A fitted model's guesses for possibly hypothetical materials (not simulated directly):

| Compound | Symmetry | Case | Theory | Remark | Result |
|---|---|---|---|---|---|
| calcium yttrium thorium selenide CaY2Th4Se12 | P-31m, #162 | (2-1-12)-oriented surface | ML-r2SCAN+rVV10 | - | surface energy 0.57 J/m2 |
| CsAu(110) [Pm-3m] deposited on ZrGeTe4(010) [Cmc2_1] | - | - | ML-r2SCAN+rVV10 | this method failed a lab check | work of separation 0.41 J/m² |